ML estimates for known or invented materials (not simulated directly):

ML-r2SCAN run on Er2ZnGe3 [Fmmm, No. 69] finished: bulk modulus = 87 GPa
ML-r²SCAN with HSE06's shift run on melt-quenched amorphous Al2O3-SrO-Nb2O5-SiO2 (32.6 mol% Al2O3, 6.9 mol% SiO2 and 6.2 mol% Nb2O5, balance SrO) (remark: a learned potential made the glass; this method failed a lab check) finished: estimated Tauc gap = 4.97 eV
ML-r²SCAN with HSE06 band edges run on MgV2O6 [Pbcn, No. 60], neodymium-for-magnesium substitution (remark: further charges may be stable; 4f levels left out) finished: transition level above valence band (+1/0) = 2.81 eV
ML-r²SCAN+rVV10 run on In7AlAs8 [P3m1, No. 156] finished: mean electron mass = 0.051 m_e